Calculated results with some random noise added

Task: estimate the approximate HSE06 result for Be on Si's site next to Sc on Si's site in 4H-SiC [P63mc] (remark: Be_Si–Sc_Si can rearrange into a lower defect).
Answer: binding energy (neutral defects, > 0 is attractive) 1.58 eV

Task: estimate the approximate HSE06 result for Al-site Ga next to O-site C (Ga_{Al}–C_{O}) in α-Al2O3.
Answer: binding energy (Fermi level in the middle of the gap, > 0 is attractive) 0.95 eV

Q: What does approximate HSE06 give for Ga-site In next to N-site F (In_{Ga}–F_{N}) in GaN?
A: The binding energy (F_{N} (q = +2) + In_{Ga} (q = 0) → (F_{N}–In_{Ga}) (q = +2), > 0 is attractive) is 0.33 eV.

Q: What does approximate HSE06 give for Ba on Hf's site next to Ba on Hf's site in monoclinic HfO2 [P21/c]?
A: The binding energy (Fermi level at the conduction band minimum, > 0 is attractive) is 0.35 eV.

Task: estimate the approximate HSE06 result for In-site Sn next to a Ga-on-Zn antisite defect (Sn_{In}–Ga_{Zn}) in InGaZnO4 [P2/m] (modeled as an ordered alloy).
Answer: binding energy (neutral defects, > 0 is attractive) -0.06 eV

Q: What does approximate HSE06 give for As on Si's site next to N on O's site in α-quartz SiO2 [P3221] (remark: the host may rearrange around As_Si–N_O(-2))?
A: The binding energy (As_{Si} (q = -1) + N_{O} (q = -1) → (As_{Si}–N_{O}) (q = -2), > 0 is attractive) is -0.25 eV.

Task: estimate the approximate HSE06 result for C on O's site next to Y on Hf's site in HfZrO4 [Pc] (an ordered alloy).
Answer: binding energy (C_{O} (q = -1) + Y_{Hf} (q = -1) → (C_{O}–Y_{Hf}) (q = -2), > 0 is attractive) -0.16 eV